Rough figures, taken from calculations and perturbed at random

| Crystal | Space group | Case | Theory | Remark | Result |
|---|---|---|---|---|---|
| zinc telluride (ZnTe) | F-43m | interstitial Au (Au_i) diffusion, zinc-blende, -1 charge state | approximate r²SCAN | - | migration barrier (in all three dimensions) 0.25 eV |
| iridium (Ir) | Fm-3m | vacancy-mediated In diffusion on the Ir sublattice, fcc | approximate r²SCAN | - | migration barrier (in all three dimensions) 2.71 eV |
| titanium(IV) oxide (TiO2) | I4_1/amd | interstitial He (He_i) diffusion, anatase, neutral | approximate r²SCAN | - | migration barrier (in all three dimensions) 0.2 eV |
| indium monophosphide (InP) | F-43m | interstitial Mg (Mg_i) diffusion, zinc-blende, +2 charge state | approximate r²SCAN | - | migration barrier (in all three dimensions) 1.05 eV |
| silicon(IV) oxide (SiO2) | P3_221 | interstitial Hf (Hf_i) diffusion, α-quartz, +2 charge state | approximate r²SCAN | The lowest form's or the saddle's largest moves, in the smaller cell and then in HSE06, add up to over 0.8 Å, so HSE06's value is less sure; At the highest saddle the closed shell isn't the lowest electronic state | migration barrier (along [0 0 1]) 1.22 eV |
| lanthanum aluminum oxide (LaAlO3) | R-3c | interstitial S (S_i) diffusion, rhombohedral, +2 charge state | approximate HSE | - | migration barrier (along [1 2 -1]) 1.9 eV |
| MgO | Fm-3m | Hf migration by the interstitial mechanism, rock-salt, charge +2, unpaired electrons: 2 | approximate r²SCAN | If the spin changes on the way, to 0 unpaired electrons, the barrier in r2SCAN could be as low as 0.82 eV; If the spin changes on the way, to 0 unpaired electrons, the barrier in HSE06 could be as low as 0.78 eV | migration barrier (in all three dimensions) 1.94 eV |
| SiC | P63mc | He migration by the interstitial mechanism, 4H, charge 0 | approximate r²SCAN | - | migration barrier (within the (0 0 1) plane) 1.98 eV |
| indium sesquioxide (In2O3) | Ia-3 | interstitial Mn (Mn_i) diffusion, bixbyite, +2 charge state, unpaired electrons: 5 | approximate r²SCAN | - | migration barrier (in all three dimensions) 0.78 eV |
| boron nitride (BN) | F-43m | vacancy-mediated In diffusion on the B sublattice, zinc-blende, -3 charge state | approximate r²SCAN | - | migration barrier (in all three dimensions) 3.71 eV |
| Cu2O | Pn-3m | Ga migration by the interstitial mechanism, cuprite, charge +1 | approximate r²SCAN | - | migration barrier (in all three dimensions) 0.54 eV |
| zinc(II) sulfide (ZnS) | F-43m | vacancy-mediated In diffusion on the Zn sublattice, zinc-blende, -1 charge state | approximate r²SCAN | - | migration barrier (in all three dimensions) 1.07 eV |